Approximate values from a learned model (not calculations)

ML-r2SCAN+rVV10 with HSE06 band edges run on hexagonal In₂TeSe (P6̄m2), Se-on-Te antisite defect, growth conditions giving the lowest defect formation energy (remark: further charges may be stable) finished: midgap formation energy = -0.07 eV
ML-r2SCAN with HSE06's shift run on melt-quenched amorphous Si₃₁Zr₅.₅O₄₄.₄N₁₉ (remark: a learned potential made the glass; this method failed a lab check) finished: estimated Tauc gap = 4.17 eV
ML-r2SCAN, from the Fermi surface run on tetragonal PdMo₉Cu₂ (I4/mcm) finished: ⟨ħω_p⟩ = 3.88 eV
ML-r2SCAN, quasi-harmonic to first order run on orthorhombic Sc₂Fe₃Si₄ (Cmcm) finished: average linear CTE at 300 K (r2SCAN) = 9.9 10⁻⁶/K